Calculated results with some random noise added

Q: What does approximate HSE06 give for a Ti atom occupying a Si site beside Cl replacing a C atom in 4H-SiC?
A: The binding energy (Fermi level at the conduction band's bottom) is 0.98 eV.